Read every value below as a machine-learned estimate of what the stated method would give, not as a calculation or measurement. Some random noise has been added.

The entry for the Ba_{Si}-Pt_{i} associate in Si records the ML-predicted HSE06 binding energy (neutral pair from neutral constituents, positive means attraction) as about 2.91 eV.
At the ML-predicted r2SCAN level, the interfacial segregation energy (energy at the preferred interface site, taking the semiconductor interior as zero) for the In (body-centred tetragonal)/Si(111) heterointerface hosting a single Al interstitial (remark: an idealized interface) is -2.05 eV.
Note on an interface holding 2/3 ML of H between Ag(001) and Ti-terminated Ti$_{5}$Si$_{3}$(0001) (remark: this method has passed no lab check, and failed one on pairs that react): relaxed work of separation (impurity left on the energetically preferred surface) with ML-predicted r²SCAN+rVV10 is 1.69 J m-2.
The ML-predicted HSE06 number for the binding energy (positive if they attract) (between neutral defects) of the F–S complex (F_i–S_O) in cuprite (Cu2O) is 0.2 eV.
In the ML-predicted r²SCAN+rVV10 description of Au(001) on Si-terminated CoSi(111) with Cl at a dose of 7.5e14 cm^-2 trapped beneath the film (remark: this method has passed no lab check, and failed one on pairs that react), the relaxed work of separation is 0.5 J m-2.
The short answer is that the ML-predicted r2SCAN segregation energy (dopant energy at the best interface site minus that inside the semiconductor) for Te on the Si sublattice located at the Si(100)/CuTe (relaxed from COD 1526237) boundary (remark: an idealized interface) is -1.0 eV.
In the ML-predicted HSE06 description of a pair made of calcium on the indium site and vanadium at an interstitial site in zincblende InP (No. 216), the binding energy (positive if they attract) (between neutral defects) is 1.7 eV.
The stepwise interstitial binding energy obtained with ML-predicted HSE06 for Ge containing W at an interstitial site attached to the vacancy-dopant cluster Be2V (remark: all defects neutral) is about 3.09 eV.
The ML-predicted HSE06 functional places the pairing energy (> 0 is attractive) for neutral defects for a pair made of tungsten incorporated on the silicon sublattice and gallium incorporated on the germanium sublattice in zincblende Si0.5Ge0.5 (F-43m, No. 216, an ordered alloy) at 0.1 eV.
Using ML-predicted HSE06, we find that the binding energy (positive if they attract) (between neutral defects) for a complex of an Ag interstitial and substitutional F (Ag_i–F_Ge) in diamond-cubic germanium (Fd-3m) is 1.8 eV.
Based on ML-predicted r2SCAN, the work of adhesion (energy per area to part the interface into relaxed surfaces, leaving the impurity where the energy is lower) for the Pd(111)-on-polar orthorhombic hafnia-structured ZrO$_{2}$(110) interface carrying B at 0.09 monolayer coverage (remark: not checked against measurements) is estimated at 1.1 J m-2.
When Au in an interstitial position neighboring Fe in an interstitial position in C-type O$_{3}$Y$_{2}$ is treated with ML-predicted HSE06, the binding energy for neutral pair from neutral constituents (positive = bound) is about 3.9 eV.
ML-predicted HSE06 puts the binding energy (energy cost of separating the pair) for neutral pair from neutral constituents for a vacancy of Al next to interstitial Cr in zinc-blende AlAs (F-43m) at 4.7 eV.
We consider the Al_i-Co_B associate in cubic BAs, for which the ML-predicted HSE06 complex binding energy for neutral pair from neutral constituents (positive = bound) is 2.3 eV.
Turning to CoSi(110) covered first with P at a coverage of 0.55 ML and then with Cd(0001) (remark: this method has passed no lab check, and failed one on pairs that react), the ML-predicted r²SCAN+rVV10 separation energy per unit area (after relaxation, impurity kept on the side that minimizes the energy) amounts to about 0.77 J m-2.
The work of separation (relaxed separated slabs minus the joined interface, per unit area, with the impurity on its preferred side) for the Ag(001)/MgF$_{2}$(100) stack with Al at an areal density of 3.6 nm^-2 between the layers (remark: this method failed a lab check: a work of adhesion's change between two substrates), according to ML-predicted r²SCAN+rVV10, is 0.31 J m-2.
We report the ML-predicted HSE06 E_bind (energy cost of separating the pair) for neutral defects for Bi on C's site next to Na on C's site in C (Fd-3m) as 8.0 eV.
